Compound; Method; Remark; Refractive index at a wavelength of 633 nm
amorphous Hf42Zr39Fe12Ti7 oxide; ML-r2SCAN with HSE06's shift; "a learned potential made the glass; this method failed a lab check"; 2.154